Ti9Si12Bi5Se2S9 (P4mm, tetragonal); ML-r²SCAN, quasi-harmonic to first order; r²SCAN orientation-averaged coefficient of linear thermal expansion at 300 K 10.9 ×10⁻⁶ K⁻¹
Mg3Cu6SiTc3Pt3 (Amm2, orthorhombic); ML-r²SCAN, quasi-harmonic to first order; r²SCAN orientation-averaged coefficient of linear thermal expansion at 300 K 11.0 ×10⁻⁶ K⁻¹
magnesium manganese(III) oxide (I4_1/a, tetragonal); ML-r²SCAN+U; average linear thermal expansion coefficient at 300 K 6.2 ×10⁻⁶ K⁻¹
intermetallic Ba4Zn3Pd15Pt16 (P-3m1, trigonal); ML-r²SCAN, quasi-harmonic to first order; r²SCAN orientation-averaged coefficient of linear thermal expansion at 300 K 10.8 ×10⁻⁶ K⁻¹
intermetallic Co2MnGa (Fm-3m, cubic); ML-r²SCAN, quasi-harmonic to first order; r²SCAN orientation-averaged coefficient of linear thermal expansion at 300 K 12.3 ×10⁻⁶ K⁻¹
magnesium molybdenum oxide (Mg3MoO6) (P2_1/c, monoclinic); ML-r²SCAN, quasi-harmonic to first order; r²SCAN orientation-averaged coefficient of linear thermal expansion at 300 K 10.9 ×10⁻⁶ K⁻¹
manganese tin oxide (MnSnO4) (Pmn2_1, orthorhombic); ML-r²SCAN, quasi-harmonic to first order; r²SCAN orientation-averaged coefficient of linear thermal expansion at 300 K 4.4 ×10⁻⁶ K⁻¹
Ni3Ir2P3 (I4/mmm); ML-r²SCAN, quasi-harmonic to first order; r²SCAN orientation-averaged coefficient of linear thermal expansion at 300 K 9.4 ×10⁻⁶ K⁻¹
LiIn3P2Se2 (P-4m2); ML-r²SCAN+rVV10, quasi-harmonic to first order; r²SCAN orientation-averaged coefficient of linear thermal expansion at 300 K 5.2 ×10⁻⁶ K⁻¹
promethium palladium boride (Pm3Pd20B6) (Fm-3m, cubic); ML-r²SCAN, quasi-harmonic to first order; r²SCAN orientation-averaged coefficient of linear thermal expansion at 300 K 11.5 ×10⁻⁶ K⁻¹
Na2TaSbO6 (R3, rhombohedral); ML-DFT (r2SCAN); average linear thermal expansion coefficient at 300 K 11.5 ×10⁻⁶ K⁻¹
intermetallic Ni3HgCd2 (I-4m2, tetragonal); ML-r²SCAN, quasi-harmonic to first order; r²SCAN orientation-averaged coefficient of linear thermal expansion at 300 K 16.9 ×10⁻⁶ K⁻¹
titanium manganese oxide (TiMnO3) (R-3c, rhombohedral); ML-r²SCAN, quasi-harmonic to first order; r²SCAN orientation-averaged coefficient of linear thermal expansion at 300 K 9.1 ×10⁻⁶ K⁻¹
praseodymium iridium oxide (PrIrO3) (Pnma, orthorhombic); ML-r²SCAN, quasi-harmonic to first order; r²SCAN orientation-averaged coefficient of linear thermal expansion at 300 K 6.1 ×10⁻⁶ K⁻¹
yttrium titanium oxide (Y3TiO6) (Ia-3, cubic); ML-r²SCAN, quasi-harmonic to first order; r²SCAN orientation-averaged coefficient of linear thermal expansion at 300 K 7.7 ×10⁻⁶ K⁻¹
RuZn3 (P63/mmc); ML-r²SCAN, quasi-harmonic to first order; r²SCAN orientation-averaged coefficient of linear thermal expansion at 300 K 14.3 ×10⁻⁶ K⁻¹
RbHoO2 (R-3m); ML-r²SCAN, quasi-harmonic to first order; r²SCAN orientation-averaged coefficient of linear thermal expansion at 300 K 12.3 ×10⁻⁶ K⁻¹
scandium osmium oxide (Sc6OsO12) (R-3, rhombohedral); ML-DFT (r2SCAN); average linear thermal expansion coefficient at 300 K 7.8 ×10⁻⁶ K⁻¹
C9H15F6N3O3PRe (P2_1, monoclinic); ML-r²SCAN, quasi-harmonic to first order; r²SCAN orientation-averaged coefficient of linear thermal expansion at 300 K 25.2 ×10⁻⁶ K⁻¹
cesium lutetium zinc telluride (CsLuZnTe3) (Cmcm, orthorhombic); ML-r²SCAN+rVV10, quasi-harmonic to first order; r²SCAN orientation-averaged coefficient of linear thermal expansion at 300 K 19.9 ×10⁻⁶ K⁻¹
uranium americium nitride (UAm2N4) (Pbam, orthorhombic); ML-r²SCAN, quasi-harmonic to first order; r²SCAN orientation-averaged coefficient of linear thermal expansion at 300 K 8.5 ×10⁻⁶ K⁻¹
Si3Se2S4 (Fdd2); ML-r²SCAN+rVV10; average linear thermal expansion coefficient at 300 K 11.6 ×10⁻⁶ K⁻¹
titanium nickel boride (TiNi3B2) (P6_422, hexagonal); ML-DFT (r2SCAN); average linear thermal expansion coefficient at 300 K 8.4 ×10⁻⁶ K⁻¹
zinc indium gallium oxide (Zn4InGaO7) (P6_3/mmc, hexagonal); ML-DFT (r2SCAN); average linear thermal expansion coefficient at 300 K 4.8 ×10⁻⁶ K⁻¹